crystal, space group, functional, lowest volume plasmon energy Ep [eV]
ScZrRh, Cmcm, ML-r2SCAN meta-GGA, 12
Y2IrPd3Sn4, P-4m2, ML-r2SCAN meta-GGA, 14
Y6SbTe5, C2/m, ML-r²SCAN+rVV10, 14
ScCu10Si17Ni8, I4/mmm, ML-r2SCAN meta-GGA, 19
Ti4CuGaC2, P-6m2, ML-r2SCAN meta-GGA, 15
MgZr5Bi4, P4/mmm, ML-r2SCAN meta-GGA, 16
La3Ru2Au9, Immm, ML-r2SCAN meta-GGA, 11
BaCu12B, Fm-3c, ML-r2SCAN meta-GGA, 10